Rough figures, taken from calculations and perturbed at random

[approximate DFT-HSE06] β-Si3N4 [P63/m], C on N's site next to C on Si's site: binding energy (positive if they attract) (C_N(0) + C_Si(0) → C_N–C_Si(0)) = 1.61 eV
[approximate DFT-HSE06] 4H-carborundum, pair made of Ti substituting for Si and interstitial N (Ti(Si)–Nᵢ) (remark: Ti_Si–N_i can rearrange into a lower defect; N_i can rearrange into a lower defect): binding energy (positive if they attract) (Ti_Si(0) + N_i(0) → Ti_Si–N_i(0)) = 0.65 eV
[approximate DFT-HSE06] wurtzite zinc monoxide [P6₃mc, hexagonal], pair made of Ag substituting for Zn and Cl substituting for O (Ag(Zn)–Cl(O)): binding energy (positive if they attract) (Ag_Zn(-1) + Cl_O(+1) → Ag_Zn–Cl_O(0)) = 0.47 eV
[approximate DFT-HSE06] monoclinic HfO2 [P21/c], S on O's site next to Sr on Hf's site: transition level above valence band (0/-2) = 2.45 eV
[approximate DFT-HSE06] HfSiO4 [I41/amd], S migration by the vacancy mechanism, zircon-type, on O's site, paired with a vacancy of O, charge +2: migration barrier (in all three dimensions) = 2.84 eV
[approximate DFT-r2SCAN] β-gallium sesquioxide [C2/m, monoclinic], interstitial F (Fᵢ) diffusion, charge state +1 (remark: The lowest form's or the saddle's largest moves, in the smaller cell and then in HSE06, add up to over 0.8 Å, so HSE06's value is less sure; At the highest saddle the closed shell isn't the lowest electronic state): migration barrier (along [0 1 0]) = 1.07 eV
[approximate DFT-HSE06] hexagonal gallium mononitride, pair made of Ca substituting for Ga and P substituting for N (Ca(Ga)–P(N)) (remark: Ca_Ga–P_N can rearrange into a lower defect): transition level below conduction band (0/-1) = 2.19 eV
[approximate DFT-r2SCAN] zinc-blende ZnTe [F4̄3m, cubic], interstitial Mn (Mnᵢ) diffusion, charge state +2, unpaired electrons: 5: migration barrier (in all three dimensions) = 0.28 eV
[approximate DFT-HSE06] m-zirconium(IV) oxide, pair made of Ge substituting for Zr and Sr substituting for Zr (Ge(Zr)–Sr(Zr)) (remark: the host may rearrange around Ge_Zr–Sr_Zr(+1); a lower state of Ge_Zr–Sr_Zr(+1) may be missing; the host may rearrange around Sr_Zr(0)): binding energy (positive if they attract) (Ge_Zr(+1) + Sr_Zr(0) → Ge_Zr–Sr_Zr(+1)) = 1.34 eV
[approximate DFT-HSE06] bixbyite diindium trioxide, pair made of Hf substituting for In and N substituting for O (Hf(In)–N(O)): transition level above valence band (+2/+1) = 2.13 eV
[approximate DFT-HSE06] hexagonal lanthanum sesquioxide, pair made of Ge substituting for La and Si substituting for La (Ge(La)–Si(La)): binding energy (positive if they attract) (Ge_La(+1) + Si_La(+1) → Ge_La–Si_La(+2)) = -0.26 eV
[approximate DFT-HSE06] wurtzite aluminium nitride, pair made of a N vacancy and interstitial H (V(N)–Hᵢ): binding energy (positive if they attract) (v_N(0) + H_i(-1) → v_N–H_i(-1)) = 0.74 eV
[approximate DFT-HSE06] α-aluminum(III) oxide [R3̄c, rhombohedral], pair made of Ca substituting for Al and Ca substituting for Al (Ca(Al)–Ca(Al)): binding energy (positive if they attract) (Ca_Al(-1) + Ca_Al(-1) → Ca_Al–Ca_Al(-2)) = -0.32 eV
[approximate DFT-r2SCAN] fluorite-type calcium difluoride [Fm3̄m, cubic], interstitial Ga (Gaᵢ) diffusion, charge state +3 (remark: r2SCAN's barrier changed by -0.60 eV from the smaller supercell to the larger, so it may not be converged in the cell's size): migration barrier (in all three dimensions) = 1.61 eV
[approximate DFT-HSE06] tetragonal tin(II) oxide [P4/nmm, tetragonal], interstitial Ta (Taᵢ) diffusion, charge state +2, unpaired electrons: 1 (remark: r2SCAN's barrier changed by +0.33 eV from the smaller supercell to the larger, so it may not be converged in the cell's size; In r2SCAN a form with the displaced host atom further from the guest, or the host further rearranged, lies up to 0.5 eV below the lowest compact form): migration barrier (within the (0 0 1) plane) = 2.45 eV
[approximate DFT-HSE06] low quartz (silicon(IV) oxide), pair made of N substituting for O and N substituting for O (N(O)–N(O)): binding energy (positive if they attract) (Fermi level at the conduction band's bottom) = -0.73 eV
[approximate DFT-HSE06] C [Fd-3m], Al on C's site next to S on C's site: binding energy (positive if they attract) (Al_C(-1) + S_C(+2) → Al_C–S_C(+1)) = 2.49 eV
[approximate DFT-HSE06] zinc-blende gallium monoarsenide [F4̄3m, cubic], pair made of Cu substituting for Ga and interstitial Li (Cu(Ga)–Liᵢ): binding energy (positive if they attract) (Cu_Ga(-1) + Li_i(+1) → Cu_Ga–Li_i(0)) = 0.59 eV
[approximate DFT-HSE06] cubic yttrium sesquioxide, pair made of interstitial H and interstitial H (Hᵢ–Hᵢ): transition level below conduction band (+2/0) = 2.52 eV
[approximate DFT-HSE06] elemental silicon-I, pair made of C on a lattice site and a vacancy (C(Si)–V(Si)): transition level below conduction band (-1/-2) = 0.35 eV
[approximate DFT-HSE06] hafnium zirconate [Pc, monoclinic], pair made of Ga substituting for Hf and Si substituting for Hf (Ga(Hf)–Si(Hf)), chemically ordered alloy: binding energy (positive if they attract) (Ga_Hf(-1) + Si_Hf(+1) → Ga_Hf–Si_Hf(0)) = 0.59 eV
[approximate DFT-r2SCAN] rhombohedral lanthanum aluminium oxide [R3̄c, rhombohedral], interstitial Ag (Agᵢ) diffusion, charge state +2, unpaired electrons: 1: migration barrier (in all three dimensions) = 1.91 eV
[approximate DFT-HSE06] zinc-blende gallium monophosphide, pair made of Cd substituting for Ga and Te substituting for P (Cd(Ga)–Te(P)): binding energy (positive if they attract) (Cd_Ga(-1) + Te_P(+1) → Cd_Ga–Te_P(0)) = 0.67 eV
[approximate DFT-HSE06] α-quartz germanium(IV) oxide [P3₁21, trigonal], Ge vacancy (V(Ge)) (remark: v_Ge(-4) may not be converged; v_Ge can rearrange into a lower defect): transition level above valence band (-2/-4) = 4.21 eV
[approximate DFT-HSE06] indium gallium zinc oxide [P2/m, monoclinic], pair made of Sn substituting for Ga and interstitial O (Sn(Ga)–Oᵢ), chemically ordered alloy: binding energy (positive if they attract) (Fermi level at the conduction band's bottom) = 1.24 eV
[approximate DFT-HSE06] c-boron nitride, pair made of Be substituting for B and Be substituting for B (Be(B)–Be(B)): transition level below conduction band (-1/-2) = 4.53 eV
[approximate DFT-HSE06] rutile titanium(IV) oxide [P4₂/mnm, tetragonal], interstitial La (Laᵢ) diffusion, charge state +3 (remark: The r2SCAN search in the smaller supercell gave a path whose top lies 0.3 eV above this path's highest saddle in that same cell; r2SCAN's barrier changed by -0.38 eV from the smaller supercell to the larger, so it may not be converged in the cell's size; In r2SCAN a form with the displaced host atom further from the guest, or the host further rearranged, lies up to 0.7 eV below the lowest compact form): migration barrier (in all three dimensions) = 0.84 eV
[approximate DFT-HSE06] antiferrodistortive strontium titanium trioxide, pair made of Fe substituting for Ti and an O vacancy (Fe(Ti)–V(O)) (remark: sensitive to the host's soft mode; the perfect host can distort, which the reference lacks): binding energy (positive if they attract) (Fe_Ti(+1) + v_O(+2) + h⁺ → Fe_Ti–v_O(+4)) = 0.25 eV
[approximate DFT-HSE06] diamond-cubic Ge [Fd-3m], vacancy of Ge next to interstitial H: binding energy (positive if they attract) (between neutral defects) = 2.3 eV
[approximate DFT-r2SCAN] wurtzite beryllium monoxide [P6₃mc, hexagonal], interstitial vanadium diffusion, charge state +2, unpaired electrons: 3: migration barrier (within the (0 0 1) plane) = 1.82 eV
[approximate DFT-HSE06] zinc-blende indium monophosphide [F4̄3m, cubic], interstitial Al (Alᵢ) diffusion, charge state +1: migration barrier (in all three dimensions) = 0.74 eV
[approximate DFT-HSE06] tungstenite (tungsten(IV) sulfide) [P6₃/mmc, hexagonal], pair made of Mo substituting for W and O substituting for S (Mo(W)–O(S)): binding energy (positive if they attract) (Mo_W(0) + O_S(0) → Mo_W–O_S(0)) = -0.16 eV